The ML-estimated formation energy of H2 Zn1 is -0.02 eV atom⁻¹ at ambient temperature.
The ML-estimated enthalpy of formation from the elements shown by N1 P2 is -0.09 eV/atom.